Estimates for ideal, clean interfaces

At the surrogate r²SCAN+rVV10 level, Cmcm SrSn(001) on R-3m PtCoO2(0001) shows a work of separation of 3.4 J/m². According to surrogate r²SCAN+rVV10, YBO₃(100) covered by PdSb₂(110) (remark: this method failed a lab check: work of separation) has a work of separation of 0.9 J/m². According to surrogate r²SCAN+rVV10, CaGe₂O₅(101̄) covered by CaO₂(001) has a work of separation of 0.9 J/m². At the surrogate r²SCAN+rVV10 level, CdCl₂(0001) covered by Ar(111) shows a work of separation of 0.1 J/m². At the surrogate r²SCAN+rVV10 level, Si₂N₂O(010) covered by TbZn(111) (remark: this method failed a lab check: work of separation) shows a work of separation of 3.3 J/m². According to surrogate r²SCAN+rVV10, ZrSi₂(010) covered by Pt(100) has a work of separation of 5.3 J/m². At the surrogate r²SCAN+rVV10 level, the ZnF₂(110) (rutile structure)/RuAl(110) interface (remark: this method failed a lab check: a work of adhesion's change between two substrates) shows a work of separation of 0.9 J/m². At the surrogate r²SCAN+rVV10 level, P21/m PbTi3O7(001) on F-43m ZnS(111)A shows a work of separation of 0.9 J/m². At the surrogate r²SCAN+rVV10 level, Fm-3m NbN(100) on P63/mmc Re(10-10) shows a work of separation of 3.4 J/m². At the surrogate r²SCAN+rVV10 level, Ti₂N(110) covered by Ti₂O₃(011̄2) shows a work of separation of 2.8 J/m². At the surrogate r²SCAN+rVV10 level, PtTe(0001) covered by FeNi₃(100) shows a work of separation of 2.2 J/m². According to surrogate r²SCAN+rVV10, BaCO₃(001) covered by Te₂O₅(001) has a work of separation of 0.3 J/m². According to surrogate r²SCAN+rVV10, Pm(0001) covered by Ni(111) has a work of separation of 3.6 J/m². At the surrogate r²SCAN+rVV10 level, Mo₂GaC(0001) covered by YIr₂(110) shows a work of separation of 5 J/m². At the surrogate r²SCAN+rVV10 level, NaLuS₂(0001) covered by Ga₂Te₅(101) shows a work of separation of 0.3 J/m². At the surrogate r²SCAN+rVV10 level, IrO₂(101) covered by MgAg(110) shows a work of separation of 2.7 J/m².